| formula | space group | system | method | remark | result |
|---|---|---|---|---|---|
| (001) RbNaMgCl4 surface | #11 | - | ML-r2SCAN+rVV10 | - | surface energy 0.19 J/m2 |
| P2O5 | #59 | neutral missing oxygen atom (v(O)), O-rich | ML-r2SCAN+rVV10 | - | formation energy E_f 3.63 eV |
| AlF3 | #63 | substitutional strontium on the aluminum site (Sr(Al)) | ML-r2SCAN with HSE06 band edges | further charges may be stable | acceptor level (0/−) above Ev 3.38 eV |
| Ce2BiS | #166 | - | ML-r²SCAN | - | E_f -1.67 eV per atom |
| MnNbO4 | I41md | (100) surface, from the bulk band edges | ML-r2SCAN+U | - | IP 6.70 eV |
| wurtz-stannite Cu2CdSiS4 | - | substitutional calcium on the copper site (Ca(Cu)) | ML-DD-RSH-CAM | further charges may be stable | donor level (+/0) above Ev 2.90 eV |
| non-crystalline Te18.8Si7.8Ta5.8O67.6 | - | - | ML-r2SCAN+rVV10 | a learned potential made the glass | Young's modulus 57 GPa |
| Fm-3m Pt (100) on an I-42m Cu2CdGeTe4 (001) substrate | - | - | ML-r2SCAN+rVV10 | this method failed a lab check | W_sep 2.24 J/m2 |
| P2SeS2 | #14 | - | ML-r2SCAN+D4 | - | shear modulus G 11.3 GPa |
| HfPdPtIn | #216 | - | ML-r²SCAN | - | ρ(300 K) 44.7 μΩ·cm |
| Zr6O2N5 | R-3m | - | ML-r²SCAN | - | E_f -2.23 eV per atom |
| SiPO4 | #14 | - | ML-r2SCAN+U, with HSE06's ε∞ | - | static relative permittivity 4.40 |